Estimates for ideal, clean interfaces

When wurtzite-stannite Cu₂HgSiSe₄ (010) with a body-centered cubic W (110) overlayer is calculated with estimated r2SCAN+rVV10 (remark: this method failed a lab check: work of separation), the separation work is 2.1 J m-2.

We ran estimated r2SCAN+rVV10 on P6/mmm TaB2(10-11) on P6/mmm SrPd5(11-21) and found that its separation work is 3.03 J m-2.

We ran estimated r2SCAN+rVV10 on cubic Si (110) with a hexagonal WN (101̄2) overlayer (remark: this method failed a lab check: work of separation) and found that its separation work is 3.59 J m-2.

We ran estimated r2SCAN+rVV10 on P213 CoSi(100) on P42/mnm IrO2(110) and found that its separation work is 2.74 J m-2.

When Fm-3m TiC(100) on R-3m KPrTe2(10-14) is calculated with estimated r2SCAN+rVV10 (remark: this method failed a lab check: work of separation), the separation work is 0.57 J m-2.

We ran estimated r2SCAN+rVV10 on rhombohedral ScAlCO (011̄2) with a rhombohedral NaHF₂ (011̄2) overlayer and found that its separation work is 0.84 J m-2.

We ran estimated r2SCAN+rVV10 on Fm-3m GeTe(111) on Fm-3m SrO(100) and found that its separation work is 0.67 J m-2.

We ran estimated r2SCAN+rVV10 on hexagonal WN (0001) with a monoclinic ZrTe₃ (001) overlayer and found that its separation work is 1.86 J m-2.